Rough figures, taken from calculations and perturbed at random.

For a system consisting of Rh-vacancy-assisted migration of Rh-site Mo in cubic rhodium metal (Fm3̄m, fcc), the approximate DFT (r2SCAN) vacancy formation energy is about 1.30 eV.
Property: vacancy formation energy; system: Ir-vacancy-assisted migration of Ir-site Sn in cubic iridium (Fm3̄m, fcc); approximate DFT (r2SCAN) value: about 1.4 eV.
The vacancy formation energy that approximate DFT (r2SCAN) assigns to Ru-vacancy-assisted migration of Ru-site Ni in hexagonal ruthenium metal (P6₃/mmc, hcp) is 3.33 eV.
When W-vacancy-assisted migration of W-site Pt in cubic tungsten (Im3̄m, bcc) is treated with approximate DFT (r2SCAN), the vacancy formation energy is about 3.83 eV.
The approximate DFT (r2SCAN) vacancy formation energy for Mo-vacancy-assisted migration of Mo-site Al in cubic molybdenum (Im3̄m, bcc) is 3.17 eV.
The entry for Pt-vacancy-assisted migration of Pt-site Mo in cubic platinum (Fm3̄m, fcc) records the approximate DFT (r2SCAN) vacancy formation energy as 0.93 eV.
If you need the vacancy formation energy for Cu-vacancy-assisted migration of Cu-site In in cubic copper (Fm3̄m, fcc), approximate DFT (r2SCAN) gives about 1.36 eV.
Approximate DFT (r2SCAN) predicts the vacancy formation energy for Ru-vacancy-assisted migration of Ru-site Zr in hexagonal ruthenium metal (P6₃/mmc, hcp) to be 2.37 eV.
The vacancy formation energy that approximate DFT (r2SCAN) assigns to Ni-vacancy-assisted migration of Ni-site Cu in cubic nickel (Fm3̄m, fcc) is about 1.1 eV.
Within the approximate DFT (r2SCAN) approximation, the vacancy formation energy for Ta-vacancy-assisted migration of Ta-site Al in cubic tantalum metal (Im3̄m, bcc) takes the value about 2.95 eV.
